Surrogate-model predictions

Compound & Space group & System & Functional & Remark & Result \\
\hline
diamond-cubic silicon & Fd-3m, #227 & diffusion of interstitial vanadium, q = +1 & ML-r²SCAN & - & migration barrier 1.16 eV \\
3C-silicon carbide & F-43m, #216 & silicon-site zirconium complexed with a carbon-site vacancy & ML-predicted HSE & - & E_b (E_F at the VBM, positive means attraction) 1.06 eV \\
monoclinic ZrO2 & P21/c & B on Zr's site next to interstitial Fe & ML-predicted HSE & shallow levels aren't counted & ε(-/2-) − E_v 4.89 eV \\
zinc-blende indium phosphide & F-43m, #216 & diffusion of interstitial helium, q = 0 & ML-predicted r²SCAN & - & migration barrier 0.8 eV \\
cubic gallium arsenide & - & gallium-site lithium complexed with arsenic-site oxygen & ML-predicted HSE & - & E_b (E_F at the CBM, positive means attraction) 0.97 eV \\
ordered Hf0.5Zr0.5O2 & Pc, #7 & hafnium-site aluminum complexed with zirconium-site lithium, compositionally ordered alloy & estimated HSE & - & E_b (Al_Hf^0 + Li_Zr^0 → (Al_Hf–Li_Zr)^0, positive means attraction) 1.33 eV \\
molybdenite (molybdenum disulfide) & P6_3/mmc, #194 & molybdenum-site magnesium complexed with molybdenum-site tin & ML-HSE & shallow levels aren't counted & E_c − ε(-/2-) 0.86 eV \\
wurtzite AlN & P63mc & Be on Al's site next to interstitial Co & ML-HSE & - & E_b (Be_Al^- + Co_i^+ → (Be_Al–Co_i)^0, positive means attraction) 1.25 eV \\
zircon-type ZrSiO4 & - & oxygen-site carbon complexed with the lithium interstitial & surrogate HSE & - & E_b (E_F at the VBM, positive means attraction) -1.44 eV \\
hafnon (hafnium silicate) & - & silicon-site boron complexed with silicon-site zirconium & ML-HSE & shallow levels aren't counted & ε(2+/+) − E_v 0.07 eV \\
2H-tungsten diselenide & - & selenium-site phosphorus complexed with the fluorine interstitial & ML-predicted HSE & shallow levels aren't counted & ε(-/2-) − E_v 0.6 eV \\
monoclinic hafnium oxide & - & hafnium-site molybdenum complexed with interstitial oxygen & ML-HSE & - & E_b (Mo_Hf^0 + O_i^2- → (Mo_Hf–O_i)^2-, positive means attraction) 0.04 eV \\